Machine-learning estimates, not calculations

* h-BN (P63/mmc), F_N-P_B pair: surrogate HSE06 (remark: shallow levels aren't counted) E_C − ε(+2/+1) 3.73 eV